Surrogate-model predictions

ML-estimated HSE06 run on c-Si, B_Si substitutional defect directly beside the Sc-on-Si substitution (remark: shallow levels aren't counted) finished: 0/-1 transition level relative to the CBM (downward) = 0.72 eV
surrogate HSE06 run on 3C-SiC, Te on C's site next to interstitial N finished: reaction energy gain for Te_C(+2) + N_i(-1) → Te_C–N_i(+1) = 1.09 eV
ML-predicted HSE06 run on HfZrO4 (Pc), C_Zr substitution next to a Si_O substitution, an ordered alloy finished: binding energy (positive if they attract) (C_Zr(0) + Si_O(0) → C_Zr–Si_O(0)) = 3.49 eV
ML-HSE06 run on zinc-blende InP (F-43m), one Cl atom in place of a host P atom and a vacant P site on neighbouring sites finished: neutral binding energy = 1 eV
ML-predicted HSE06 run on α-quartz SiO2, complex of As substituting for Si and Sr on the Si sublattice at nearest-neighbour separation finished: binding energy associated with As_Si(+1) + Sr_Si(0) → As_Si–Sr_Si(+1) = 1.11 eV
ML-predicted HSE06 run on hexagonal La2O3, complex of Al occupying one La site and S at a site normally held by O at nearest-neighbour separation finished: binding energy, neutral complex from neutral partners = 1.01 eV
ML-HSE06 run on bixbyite In2O3 (Ia-3), As_In-P_O pair finished: binding energy associated with As_In(+2) + P_O(-1) → As_In–P_O(+1) = 2.13 eV
ML-estimated HSE06 run on hexagonal GaN, Cu on Ga's site next to interstitial Cl (remark: shallow levels aren't counted) finished: ε(0/-1) − E_V = 1.22 eV
ML-predicted HSE06 run on monoclinic HfO2, nearest-neighbor pair of a Cr atom at an interstitial site and a Sr atom occupying a Hf site (remark: shallow levels aren't counted) finished: ε(0/-1) measured down from the conduction band edge = 2.39 eV
surrogate HSE06 run on monoclinic ZrO2, Ba on Zr's site next to Re on Zr's site finished: energy lowering upon pairing, Ba_Zr(-2) + Re_Zr(-1) → Ba_Zr–Re_Zr(-3) = -0.08 eV
ML-predicted HSE06 run on C (Fd-3m), extra, interstitial oxygen atom beside an extra, interstitial carbon atom finished: binding energy (positive if they attract) (between neutral defects) = 3.45 eV
ML-HSE06 run on zinc-blende CdTe, S_Te substitutional defect directly beside Si on the Cd sublattice finished: complex binding energy, S_Te(0) + Si_Cd(0) → S_Te–Si_Cd(0) = 0.35 eV
ML-predicted r2SCAN run on Al2O3 (C2/m), Si migration by the interstitial mechanism, θ-phase, charge -2 finished: rate-limiting migration barrier = 0.96 eV
ML-estimated HSE06 run on germanium, single H interstitial directly beside Cl substituting for Ge (remark: shallow levels aren't counted) finished: transition level above valence band (+1/0) = 0.45 eV
surrogate r2SCAN run on rutile SnO2, Fe_i, q = +3 finished: rate-limiting migration barrier = 0.61 eV
ML-predicted HSE06 run on beta-Ga2O3 (C2/m), interstitial F next to interstitial O (remark: shallow levels aren't counted) finished: transition level above valence band (0/-1) = 1.96 eV
ML-HSE06 run on cubic Y2O3 (Ia-3), Ba in place of one Y atom paired with a C_Y substitution finished: charge-conserving binding energy for Ba_Y(-1) + C_Y(-3) → Ba_Y–C_Y(-4) = -0.05 eV
estimated HSE06 run on wurtzite AlN (P63mc), interstitial Na beside Ca on the Al site finished: pair binding energy for a Fermi level at mid-gap = 0.79 eV
surrogate r2SCAN run on ZnTe (F-43m), Hf in interstitial configuration with charge +4, zinc-blende finished: migration enthalpy = 1.76 eV
ML-predicted r2SCAN run on GaAs (F-43m), Cd migration by the interstitial mechanism, zinc-blende, charge +2 finished: migration enthalpy = 0.52 eV
ML-predicted HSE06 run on cubic BN, Be on B's site next to interstitial Co (remark: shallow levels aren't counted) finished: position of the +1/0 level above the VBM = 2.67 eV
ML-estimated HSE06 run on β-Si3N4, Ga replacing a Si atom next to interstitial O finished: pair binding energy (Ga_Si(-1) + O_i(0) → Ga_Si–O_i(-1)) = 0.06 eV
ML-predicted HSE06 run on MgO (Fm-3m), La_Mg-S_O pair (remark: shallow levels aren't counted) finished: transition level above valence band (+3/+2) = 0.26 eV
ML-HSE06 run on hafnon, HfSiO4, Ta on the Si sublattice adjacent to a single Ti atom replacing Hf finished: energy gain upon Ta_Si(+1) + Ti_Hf(0) → Ta_Si–Ti_Hf(+1) = 0.28 eV
ML-estimated HSE06 run on zinc-blende ZnSe (F-43m), Nb atom occupying a Zn site next to a vacant Se site finished: binding energy evaluated at mid-gap = 0.11 eV